Machine-learning estimates for known or invented materials (not first-principles results):

* Rb2In2ReSn2Cl4F8 (space group I41/a): ML-r²SCAN+rVV10 shifted to the HSE06 gap 589 nm birefringence 0.067
* La3SbN3 (space group P4/mmm): ML-r2SCAN imaginary part of the dielectric constant due to interband transitions at 0.75 eV 5.10
* Al2BaSe4 (space group Cccm): ML-r2SCAN elastic modulus c33 53 GPa
* Sr2Sn3S8 (space group R-3m): ML-r²SCAN+rVV10 phonon cutoff frequency 351 cm⁻¹
* ZnY2Li8P6 (space group P-6): ML-r2SCAN universal anisotropy index (5G_V/GR + KV/KR − 6) 0.114
* NiAl4TeO6 (space group P-1): ML-r²SCAN+U Poisson's ratio 0.276
* Ni3Al (space group Pmmm): ML-r2SCAN degree of transport spin polarisation 21 %
* Ba2Zr6N9 (space group P-31m): ML-r2SCAN imaginary part of the dielectric constant due to interband transitions at 5 eV 6.54